Neural-network predictions for possibly hypothetical materials (not simulated directly)

We ran ML-r²SCAN on V$_{4}$FeIr$_{3}$ [No. 47] and found that its ΔE$_{f}$ is -0.43 eV/atom.
When In(110)/InGaO$_{3}$(0001), lattice match 4 is calculated with ML-r2SCAN+rVV10 (remark: this method failed a lab check), the ideal work of separation is 0.87 J/m².
When O vacancy hopping in O [No. 194] (path: the easiest) is calculated with ML-r2SCAN on a learned potential's paths, the E$_{m}$ is 0.61 eV.
We ran ML-r²SCAN on K2HgSiO4 [I-4] and found that its conduction-band effective mass is 0.54 m0.
When SrCu$_{3}$Sn$_{2}$ [No. 62] is calculated with ML-r²SCAN, the rigidity modulus is 31.8 GPa.
We ran ML-r²SCAN on LuY2Ga3O9 [P63cm] (at 300 K) and found that its κ$_{lat}$ without phonon-isotope scattering is 10.7 W m-1 K-1.
We ran ML-r2SCAN+rVV10 with HSE06 band edges on Fm-3m CdF2(111) on Fmmm Cs2P3(001) and found that its valence band discontinuity ΔE$_{v}$ (positive if higher in the film) is -5.00 eV.
When a (001) slab of Ta$_{5}$Pd$_{4}$P$_{4}$ [No. 87] is calculated with ML-r²SCAN, the E$_{vac}$ − E$_{F}$ is 4.37 eV.
We ran ML-r²SCAN on a (010) slab of CaIrO$_{4}$ [No. 60] and found that its surface energy is 0.73 J/m².
We ran ML-r²SCAN on Sc$_{2}$NiSr [No. 123] and found that its rigidity modulus is 20.9 GPa.
When GdSc$_{4}$Cu$_{5}$O$_{10}$ [No. 4] is calculated with ML-r²SCAN, the B$_{0}$ is 135 GPa.
When LiInS$_{2}$ [No. 33] is calculated with ML-r2SCAN+rVV10, the estimated band-gap energy is 2.78 eV.